Surrogate-model predictions

The nearest-neighbour pair of Y substituting for Ga and P substituting for N in wurtzite GaN was studied in estimated HSE06, where its binding energy (positive if they attract) (between neutral defects) equals -0.44 eV.
Within ML-estimated HSE06, Ta on Hf's site next to interstitial Li in monoclinic HfO2 (P21/c) is found to have a reaction energy gain for Ta_Hf(-1) + Li_i(0) → Ta_Hf–Li_i(-1) of 0.42 eV.
One Cl atom in place of a host Si atom as a nearest neighbour of the C-on-Si substitution in Si-I was studied in surrogate HSE06, where its pair binding energy for a Fermi level at mid-gap equals 1.19 eV.
A nearest-neighbor pair of an Y_Zr substitution and Ge substituting for Hf in HfZrO4 (Pc) (an ordered alloy) was studied in ML-HSE06, where its binding energy (positive if they attract) (Ge_Hf(-2) + Y_Zr(-1) → Ge_Hf–Y_Zr(-3)) equals -0.16 eV.